Estimates for ideal, clean interfaces

Task: estimate the ML-estimated r2SCAN+rVV10 result for NiAl(110) on Y2SiO5(001) (X2 oxyorthosilicate structure) (remark: this method failed a lab check: a work of adhesion's change between two substrates).
Answer: reversible work per unit area to separate the interface into two free surfaces 1.08 J m-2

Task: estimate the ML-estimated r2SCAN+rVV10 result for Pm-3m HoTl(110) on I4/mmm TaNi2(001).
Answer: work per unit area to separate the interface into two free surfaces 3.38 J m-2

Task: estimate the ML-estimated r2SCAN+rVV10 result for a film of PdTe(10-10) on SrCl2(110) (remark: this method failed a lab check: work of separation).
Answer: work per unit area to separate the interface into two free surfaces 0.29 J m-2

Task: estimate the ML-estimated r2SCAN+rVV10 result for a film of BaMg2Bi2(10-11) on AlGaN2(110) [wurtzite (10-10)].
Answer: work per unit area to separate the interface into two free surfaces 1.22 J m-2

Q: What does ML-estimated r2SCAN+rVV10 give for TaN-terminated TaN(10−11) (tungsten carbide type) with a Ba(110) overlayer (remark: this method has passed no lab check, and failed one on pairs that react)?
A: The reversible work per unit area to separate the interface into two free surfaces is 2.14 J m-2.

Task: estimate the ML-estimated r2SCAN+rVV10 result for a film of PtSe2(0001) on TaNi2(110).
Answer: work per unit area to separate the interface into two free surfaces 1.89 J m-2

Task: estimate the ML-estimated r2SCAN+rVV10 result for a film of Ti3AlC2(0001) on Ni3S2(10-11).
Answer: work per unit area to separate the interface into two free surfaces 3.74 J m-2

Q: What does ML-estimated r2SCAN+rVV10 give for a film of Co2FeAl(110) on BeF2(01-11) (remark: this method failed a lab check: work of separation)?
A: The work per unit area to separate the interface into two free surfaces is 0.7 J m-2.

Task: estimate the ML-estimated r2SCAN+rVV10 result for a film of Ir(100) on CoAl(110).
Answer: work per unit area to separate the interface into two free surfaces 5.52 J m-2

Task: estimate the ML-estimated r2SCAN+rVV10 result for a film of cubic C(110) on MgS(100).
Answer: work per unit area to separate the interface into two free surfaces 0.57 J m-2

Task: estimate the ML-estimated r2SCAN+rVV10 result for Pca21 HfO2(100) on Pm-3m Ca3SnO(110).
Answer: work per unit area to separate the interface into two free surfaces 1.02 J m-2

Task: estimate the ML-estimated r2SCAN+rVV10 result for a film of MgAg(100) on MoP2(010).
Answer: work per unit area to separate the interface into two free surfaces 2 J m-2

Task: estimate the ML-estimated r2SCAN+rVV10 result for a film of TaGe2(0001) on ZrSiS(001).
Answer: work per unit area to separate the interface into two free surfaces 1.05 J m-2

Task: estimate the ML-estimated r2SCAN+rVV10 result for a film of InSb(110) on Sb2Se3(100).
Answer: work per unit area to separate the interface into two free surfaces 0.25 J m-2

Q: What does ML-estimated r2SCAN+rVV10 give for I4/m Nb5Se4(100) on R3m GeTe(11-20) (remark: this method failed a lab check: work of separation)?
A: The work per unit area to separate the interface into two free surfaces is 0.27 J m-2.

Task: estimate the ML-estimated r2SCAN+rVV10 result for a film of Th(111) on hexagonal GaN(10-10) (remark: this method failed a lab check: work of separation).
Answer: work per unit area to separate the interface into two free surfaces 2.82 J m-2

Task: estimate the ML-estimated r2SCAN+rVV10 result for F-43m ZnTe(110) on R-3m RbSmO2(0001).
Answer: work per unit area to separate the interface into two free surfaces 0.23 J m-2

Q: What does ML-estimated r2SCAN+rVV10 give for a film of Zr3O(10-11) on YNi2(100)?
A: The work per unit area to separate the interface into two free surfaces is 3.39 J m-2.

Q: What does ML-estimated r2SCAN+rVV10 give for a film of V2C(010) on Na2O(111) (remark: this method failed a lab check: work of separation)?
A: The work per unit area to separate the interface into two free surfaces is 1.98 J m-2.

Q: What does ML-estimated r2SCAN+rVV10 give for Zn(0001) on Pd2Si(0001) (Fe2P structure) (remark: this method has passed no lab check, and failed one on pairs that react)?
A: The reversible work per unit area to separate the interface into two free surfaces is 2.09 J m-2.

Task: estimate the ML-estimated r2SCAN+rVV10 result for a film of BeTe(111)B on RbDyS2(0001).
Answer: work per unit area to separate the interface into two free surfaces 0.46 J m-2

Q: What does ML-estimated r2SCAN+rVV10 give for Pm-3m PrMg(111) on I4/mmm In(101)?
A: The work per unit area to separate the interface into two free surfaces is 2.07 J m-2.

Task: estimate the ML-estimated r2SCAN+rVV10 result for a film of Ba3P2O8(0001) on Bi2OS2(001).
Answer: work per unit area to separate the interface into two free surfaces 0.34 J m-2

Q: What does ML-estimated r2SCAN+rVV10 give for a film of W5Si3(100) on BaMg2Bi2(10-11) (remark: this method failed a lab check: work of separation)?
A: The work per unit area to separate the interface into two free surfaces is 1.42 J m-2.